Crystal; Symmetry; System; Method; Result
CsCaH₆PtAu; #166; at T = 300 K; ML-r²SCAN; κ_lat without phonon-isotope scattering 1.38 W/m·K
SrInTaO₅; #15; at T = 300 K; ML-r2SCAN+U; κ_lat without phonon-isotope scattering 2.58 W/m·K
TlLaGa₄I₈; #2; at T = 300 K; ML-r2SCAN+rVV10; κ_lat without phonon-isotope scattering 0.268 W/m·K
Zn₂SiO₄; #14; at T = 300 K; ML-r²SCAN; κ_lat without phonon-isotope scattering 4.6 W/m·K
CsHg₂AlO₄; #152; temperature: 300; ML-r²SCAN; isotope-pure κph at T = 300 K, averaged over directions (BTE, r2SCAN) 1.31 W/m·K
Sr₂ScAlS₅; #36; at T = 300 K; ML-r²SCAN; κ_lat without phonon-isotope scattering 2.57 W/m·K
La₂CoScO₆; #8; at T = 300 K; ML-r2SCAN+U; κ_lat without phonon-isotope scattering 4.3 W/m·K
ZrSnTe₄; #36; temperature: 300; ML-r2SCAN+rVV10; isotope-pure κph at T = 300 K, averaged over directions (BTE, r2SCAN) 2.74 W/m·K